# Output of a DFT surrogate for known or invented materials (not calculations)

ML-r2SCAN+U run on Na2Cr2O7 (sodium chromium oxide) (C2/m) finished: ΔH_f = -1.87 eV/atom